Surrogate-model predictions

monoclinic gallium oxide, O–Li defect pair (O_i–Li_Ga)
functional: surrogate HSE
E_bind (isolated defects minus complex) for EF at the CBM: -1.02 eV

wurtzite gallium nitride, Li–S defect pair (Li_i–S_N)
functional: ML-predicted HSE
E_bind (isolated defects minus complex) for (S_N–Li_i)^2+ from S_N^1+ + Li_i^1+: -0.42 eV

4H-silicon carbide, W–Pt defect pair (W_Si–Pt_C)
functional: ML-estimated HSE
remark: shallow levels aren't counted
(0/1+) defect level above the top of the valence band: 1.63 eV

diamond cubic Si (Fd-3m), Ag on Si's site next to Pt on Si's site
functional: ML-HSE
E_bind (isolated defects minus complex) for (Ag_Si–Pt_Si)^0 from Ag_Si^0 + Pt_Si^0: 1.54 eV

bixbyite indium oxide (Ia-3, No. 206), W–Ti defect pair (W_In–Ti_In)
functional: estimated HSE
E_bind (isolated defects minus complex) for (Ti_In–W_In)^3+ from Ti_In^1+ + W_In^3+ + e⁻: -0.51 eV

rock-salt zirconium nitride (Fm-3m, No. 225), migration of the Mn_N–V_N pair
functional: surrogate r²SCAN
migration barrier: 3.77 eV

monoclinic zirconia, Li–C defect pair (Li_Zr–C_O)
functional: surrogate HSE
E_bind (isolated defects minus complex) for EF at the CBM: -1.75 eV

zinc-blende gallium arsenide, F–Be defect pair (F_i–Be_i)
functional: ML-estimated HSE
E_bind (isolated defects minus complex) for EF at the VBM: 0.65 eV

β-Si3N4 (P63/m), Zn on Si's site next to interstitial O
functional: ML-predicted HSE
E_bind (isolated defects minus complex) for (Zn_Si–O_i)^1- from Zn_Si^1- + O_i^0: 0.73 eV

monoclinic HfO2 (P21/c), Al on Hf's site next to Re on Hf's site
functional: surrogate HSE
E_bind (isolated defects minus complex) for EF at midgap: 0.42 eV

fcc copper (Fm-3m, No. 225), migration of the Hf_Cu–V_Cu pair
functional: ML-r²SCAN
migration barrier: 0.9 eV

anatase TiO2 (I41/amd), Mo on Ti's site next to Y on Ti's site
functional: ML-HSE
E_bind (isolated defects minus complex) for (Mo_Ti–Y_Ti)^2+ from Mo_Ti^2+ + Y_Ti^0: 0.03 eV

C (Fd-3m), Ga on C's site next to interstitial F
functional: ML-predicted HSE
E_bind (isolated defects minus complex) for EF at the VBM: 2.59 eV

low quartz (silica), H–vacancy defect pair (H_i–V_O)
functional: surrogate HSE
remark: shallow levels aren't counted
(0/1+) defect level above the top of the valence band: 5.48 eV

fluorite calcium fluoride, Nb–Ca defect pair (Nb_Ca–Ca_F)
functional: surrogate HSE
E_bind (isolated defects minus complex) for (Ca_F–Nb_Ca)^7+ from Ca_F^4+ + Nb_Ca^3+: -1.52 eV

rutile germanium dioxide (P4_2/mnm, No. 136), interstitial N (N_i) diffusion, 3+ charge state
functional: estimated r²SCAN
migration barrier: 1.27 eV